Formula & Symmetry & Theory & Result \\
\hline
Ba$_3$In$_2$CrO$_9$ & Immm, #71 & ML-HSE06 & optical dielectric constant 5.32 \\
Pt$_{31}$WS$_{32}$ & P1, #1 & ML-r2SCAN and r2SCAN+rVV10 & optical dielectric constant 14.1 \\
Sr$_4$PtS$_6$ & R$\bar{3}$c, #167 & ML-r²SCAN & optical dielectric constant 5.87 \\
Na2La2MnTl2O10 & P21 & ML-r2SCANh & optical dielectric constant 4.80 \\
CaTm$_2$S$_4$ & P$\bar{1}$, #2 & ML-r²SCAN & ε$_∞$ (r2SCAN) 5.40 \\
Ra3Sb2O8 & R-3m & ML-HSE06 & optical dielectric constant 3.26 \\
Al2Zr3O6(BO3)2 & R-3 & ML-r²SCAN & optical dielectric constant 4.02 \\
Ga$_{10}$Sb$_5$As$_3$P$_2$ & P$\bar{4}$m2, #115 & ML-HSE06 & optical dielectric constant 12.0 \\